Machine-learning estimates, not calculations

the γ-Sr$_{2}$GeSe$_{4}$(010)/tetragonal ZrO$_{2}$(001) interface was studied in ML-predicted r2SCAN+rVV10, where its work per unit area to separate the interface into two free surfaces equals 0.64 J/m^2.